Output of a DFT surrogate for possibly hypothetical materials.

SrCaTi2N4 [P-1] by ML-r²SCAN -> phonon free energy F_ph(1000 K) -216 meV atom⁻¹
rhombohedral Cs2Pb(OH)6 [R-3, #148] by ML-r²SCAN -> phonon free energy F_ph(1000 K) -127 meV atom⁻¹
trigonal Dy4O5Se [P-3m1, #164] by ML-r²SCAN -> phonon free energy F_ph(1000 K) -287 meV atom⁻¹
rhombohedral Sr3Ni15SnO29 [R-3m, #166] by ML-r2SCAN+U -> phonon free energy F_ph(1000 K) -182 meV atom⁻¹
rhombohedral PtRhTe2 [R3m, #160] by ML-r²SCAN -> phonon free energy F_ph(1000 K) -467 meV atom⁻¹
H3K3HgF8 [R-3m] by ML-r²SCAN -> phonon free energy F_ph(1000 K) -277 meV atom⁻¹
tetragonal Cd2IrO4 [I41/acd, #142] by ML-r²SCAN -> phonon free energy F_ph(1000 K) -279 meV atom⁻¹
Sc3Cu4Si4 [Immm] by ML-r²SCAN -> phonon free energy F_ph(1000 K) -311 meV atom⁻¹
tetragonal SrBaF4 [I41/amd, #141] by ML-r²SCAN -> phonon free energy F_ph(1000 K) -350 meV atom⁻¹
monoclinic potassium tellurate [C2/m, #12] by ML-r²SCAN -> phonon free energy F_ph(1000 K) -297 meV atom⁻¹
hexagonal MgGa2Sb2 [P63/mmc, #194] by ML-r²SCAN -> phonon free energy F_ph(1000 K) -465 meV atom⁻¹
CoMn6Cl15 [Im-3m] by ML-r²SCAN -> phonon free energy F_ph(1000 K) -399 meV atom⁻¹